Predictions of a model fitted to DFT for materials that may not exist (not calculations).

When V₄Cu₃As₃Au₃S₆O₁₂ (space group I-4, #82) is calculated with ML-DFT (r2SCAN), the plasma frequency is 0.84 eV.

We ran ML-DFT (r2SCAN) on YInAuGa2 (space group P4/nmm) and found that its plasma frequency is 4.41 eV.

When AuPt₃Te₈ (space group C2/m, #12) is calculated with ML-r²SCAN+rVV10, the plasma frequency is 3.87 eV.

We ran ML-r²SCAN+rVV10 on La3GeSe2 (space group C2/c) and found that its plasma frequency is 3.41 eV.

We ran ML-DFT (r2SCAN) on Ca3CuAl4 (space group Pmmn) and found that its plasma frequency is 3.05 eV.

We ran ML-DFT (r2SCAN) on InSrN₄ (space group C2, #5) and found that its plasma frequency is 3.11 eV.

When Ca2HfAlPt5Rh3 (space group Cmmm) is calculated with ML-DFT (r2SCAN), the plasma frequency is 3.85 eV.

When AlCrV₄N₂ (space group P-6m2, #187) is calculated with ML-DFT (r2SCAN), the plasma frequency is 2.46 eV.